Estimated by a model fitted to DFT

* α-quartz SiO2, complex of interstitial Cu and interstitial Fe: estimated HSE06 (remark: shallow levels aren't counted) thermodynamic +1/0 level above the valence band 5.67 eV
* cubic Sc2O3, Sr_Sc-Y_Sc complex: estimated HSE06 (remark: shallow levels aren't counted) thermodynamic +1/0 level above the valence band 0.65 eV
* hexagonal La2O3, Si_O-Fe_i complex: ML-predicted HSE06 charge-conserving binding energy for Si_O(+4) + Fe_i(+2) → Si_O–Fe_i(+6) -0.24 eV
* orthorhombic Si2N2O, complex of niobium substituting for silicon and a Cu_i interstitial: estimated HSE06 fixed-charge binding energy (q = +2) -0.37 eV
* monoclinic HfO2 [P21/c], 1NN complex of a single N atom replacing O with one Lu atom in place of a host Hf atom: ML-HSE06 binding energy (positive if they attract) (Fermi level at the host's own trapped hole's level) 1 eV
* zinc-blende InP, nearest-neighbour pair of the S-on-P substitution and one Mn atom in an interstitial position: ML-HSE06 (remark: shallow levels aren't counted) charge transition level (+3/+2) below the conduction band minimum 1.33 eV
* HfZrO4 [Pc], +1 state of Al in interstitial configuration, ordered ferroelectric: surrogate r2SCAN activation energy for migration 2.02 eV
* zinc-blende GaAs, O at a site normally held by As immediately neighbouring Zr on the Ga sublattice: ML-estimated HSE06 binding energy for all-neutral constituents 1.63 eV
* 2H-WSe2, one Nb atom in place of a host W atom as a nearest neighbour of Ga occupying one W site: ML-predicted HSE06 (remark: shallow levels aren't counted) energy of the -2/-3 transition above the valence band top 1.01 eV
* c-In2O3, N on O's site next to interstitial Na: ML-predicted HSE06 (remark: shallow levels aren't counted) energy of the +4/+3 transition above the valence band top 0.82 eV
* monoclinic ZrO2 [P21/c], N-on-O substitution in the first coordination shell of one Ag atom in place of a host Zr atom: estimated HSE06 (remark: shallow levels aren't counted) +2/+1 level, VBM-referenced 1.64 eV
* wurtzite AlN [P63mc], C on Al's site next to interstitial Mn: estimated HSE06 (remark: shallow levels aren't counted) thermodynamic +1/0 level above the valence band 3.27 eV
* wurtzite ZnO, Sb-on-Zn substitution in the first coordination shell of a vacancy left by a missing Zn atom: ML-HSE06 fixed-charge binding energy (q = +2) 2.18 eV
* β-Ga2O3, Si on Ga's site next to interstitial Li: estimated HSE06 complex binding energy for total charge +2 -0.36 eV
* α-Al2O3, complex of N on the O site and a Na atom at an interstitial site: ML-HSE06 binding energy (positive if they attract) (Fermi level at the conduction band's bottom) 0.09 eV
* beta-Si3N4, nearest-neighbor pair of a Zr atom occupying a Si site and a Ti_Si substitution: ML-HSE06 (remark: shallow levels aren't counted) E(-2/-3) − E_VBM 5.52 eV
* 2H-WS2 [P63/mmc], complex of substitutional Ge on the W sublattice and Hf on the W site: ML-HSE06 (remark: shallow levels aren't counted) charge transition level (-1/-2) below the conduction band minimum 0.95 eV
* 2H-MoS2 [P63/mmc], nearest-neighbour configuration of an extra Be atom between lattice sites and a vacancy left by a missing Mo atom: ML-predicted HSE06 (remark: shallow levels aren't counted) energy of the 0/-1 transition above the valence band top 0.64 eV
* crystalline InGaZnO4, with Ga and Zn ordered in rows, Ga on the Zn sublattice and one Lu atom in place of a host In atom on neighbouring sites: surrogate HSE06 E_B (neutral) 0.03 eV
* zinc-blende CdTe, I on Te's site next to a vacancy of Te: ML-estimated HSE06 (remark: shallow levels aren't counted) +3/+1 ionization level above the VBM 0.79 eV
* cubic diamond (carbon), vanadium interstitial complexed with a substitutional chlorine atom: ML-predicted HSE06 complex binding energy for Cl$_{\mathrm{C}}^{0}$ + vanadium$_{\mathrm{i}}^{+}$ -> (Cl$_{\mathrm{C}}$–vanadium$_{\mathrm{i}}$)$^{+}$ (> 0 is attractive) 3.38 eV
* alpha-quartz GeO2, first-neighbour pair formed by Zr substituting for Ge and the Ge vacancy: ML-estimated HSE06 equilibrium binding energy at the conduction band's bottom 1.05 eV
* zirconium(IV) silicate [No. 141], complex formed by Ge replacing Si and vanadium at an interstitial site: surrogate HSE06 (remark: shallow levels aren't counted) ε(−/2−) − Ev 6.11 eV
* zinc-blende ZnS [F-43m], 1NN complex of Nb at a site normally held by Zn with the F interstitial: estimated HSE06 binding energy associated with Nb_Zn(+1) + F_i(0) → Nb_Zn–F_i(+1) 0.3 eV
* diamond cubic Si, nearest-neighbor pair of an extra, interstitial Co atom and substitutional N on the Si sublattice: ML-HSE06 binding energy for N_Si(-1) + Co_i(+1) → N_Si–Co_i(0) 1.57 eV
* wurtzite BeO [P63mc], interstitial Ni beside an extra, interstitial K atom: ML-estimated HSE06 charge-neutral pair binding energy 1.71 eV
* SnO2 [P42/mnm], -3 state of As_Sn–V_Sn pair, rutile: estimated r2SCAN migration energy 3 eV
* fluorite CaF2, Mo on Ca's site next to a vacancy of Ca: ML-estimated HSE06 (remark: shallow levels aren't counted) -2/-3 level relative to the VBM 8.93 eV
* SiGe, ordered as zinc blende (the real alloy is random), one Ga atom in place of a host Si atom and one O atom in place of a host Ge atom on neighbouring sites: ML-estimated HSE06 binding energy, neutral complex from neutral partners 1.51 eV
* hafnon, HfSiO4, nearest-neighbour configuration of Sb at a site normally held by Hf and the Mg-on-Hf substitution: ML-predicted HSE06 (remark: shallow levels aren't counted) (+1/0) level measured from the valence band maximum 0.69 eV
* rock-salt TaC, S_C–V_C pair: ML-r2SCAN migration barrier 3.6 eV
* rhombohedral LiTaO3, La in interstitial configuration in charge state +3: ML-predicted HSE06 energy barrier for diffusion (excluding formation) 2.83 eV